Predictions of a model fitted to DFT for real and hypothetical materials (not simulated directly):

According to ML-r²SCAN+rVV10 with HSE06 band edges, the ZrSiSe–ML InSe interface (remark: this method failed a lab check) has an electron barrier of 0.8 eV.
At the ML-r²SCAN+rVV10 with HSE06 band edges level, F-43m GaAs(100) on F-43m GaAs(110) shows a valence offset (film less substrate) of 0.0 eV.
According to ML-r²SCAN with hybrid band edges, amorphous Mg0.6N0.4O1.2 on monolayer MoS2 (remark: a learned potential made the glass; this method failed a lab check) has an electron barrier of 2.6 eV.
According to ML-DFT-HSE06, Rb₂U₂VAs₆ [C2/m] has a predicted band gap of 0.2 eV.
At the ML-DFT-r2SCAN level, an amorphous SiO₂/HfO₂ stack with an oxide layer whose cations are 50% carbon and 50% lutetium (remark: a learned potential made the glass; this method failed a lab check; the HfO2 is largely crystalline) shows a threshold shift of -0.33 V.
At the ML-r²SCAN with HSE06 band edges level, tin incorporated on the bismuth sublattice in BiVO₄ (bismuth vanadate) [Pbcn] (under the most favorable growth conditions for the defect) (remark: further charges may be stable) shows a formation energy with Fermi level in mid gap of 1.0 eV.
According to ML-DFT-r2SCAN, the interface between W₅Si₃ and c-BN(110) has an interface energy of 3.9 J/m².
According to an ML model of a dielectric-dependent hybrid with spin–orbit coupling, the interface of KNb₀.₅Ta₀.₅O₃ with LaLu₀.₅In₀.₅O₃, strained to KTa₀.₂₅Nb₀.₇₅O₃ (001) (remark: this method failed a lab check) has a hole barrier from the first layer into the second of -0.3 eV.
At the ML-r²SCAN+rVV10 with HSE06 band edges level, the Ti₂CCl₂–ML WSSe (S side down) interface (remark: this method failed a lab check) shows an electron barrier of 0.7 eV.
At the ML-DFT-r2SCAN level, the (010) surface of Y₂FeCo₂ [Cmce] shows a work function of 2.8 eV.
According to ML-HSE06 with spin–orbit coupling, the interface of Al₀.₁₂₅Ga₀.₈₇₅As₀.₅Sb₀.₅ with InP₀.₆₂₅As₀.₃₇₅, strained to InP (001) (remark: this method failed a lab check) has an electron barrier from the first layer into the second of -0.4 eV.
At the ML-DFT-r2SCAN level, CsSrSbO₃ [P2₁3] (at 300 kelvin) shows an isotopically pure lattice thermal conductivity of 0.7 W/(m K).
According to ML-r²SCAN+rVV10 with HSE06 band edges, the VTe₂–ML BiOCl interface (remark: this method failed a lab check) has an electron barrier of 0.2 eV.
According to ML-r²SCAN with HSE06's shift, a-Sr–Ge–S (31 at.% Sr, 21 at.% Ge and 48 at.% S) (remark: a learned potential made the glass; this method failed a lab check) has a predicted Tauc gap of 2.6 eV.
At the ML-DFT-r2SCAN level, Ir3Au on amorphous HfSiO4 with 4.5 O/nm² between them (remark: a learned potential made the glass; this method failed a lab check) shows an effective work function of 6.0 eV.
At the ML-DFT-r2SCAN level, a Mo₃Tl gate electrode on amorphous HfO₂ (remark: a learned potential made the glass) shows a unrelaxed work of separation of 1.0 J/m².
At the ML-r²SCAN+U level, Y₃S₃Fe₂O₁₂ [Ia3̄d] shows a predicted band gap of 1.1 eV.
According to ML-DFT-r2SCAN, YPaS4 [I41/amd] (remark: without LO-TO splitting) has a top optical phonon of 335 cm⁻¹.
At the ML-DFT-r2SCAN level, the (211̄) surface of La₂ZnZrO₆ [P2₁/c] shows an adsorption energy of F by r2SCAN of 0.1 eV.
At the ML-DFT-HSE06 level, Fr2NaTlCl6 [Fm-3m] shows a predicted band gap of 3.2 eV.
According to ML-DFT-HSE06, SrHg₄O₅ [P1] has a predicted band gap of 2.4 eV.
At the ML-DFT-r2SCAN level, Ba₂Zn₂Ga₃ [C2/m] shows a shear modulus of 21 GPa.
According to ML-r²SCAN with HSE06 band edges, N on H's site in C10H14BrN3O2 [Cc] (in the growth that favours it most) (remark: further charges may be stable) has a formation energy with Fermi level in mid gap of 0.7 eV.
According to ML-DFT-r2SCAN, the interface between PtPb₄ and ZnSe(110) has an interface energy of 0.5 J/m².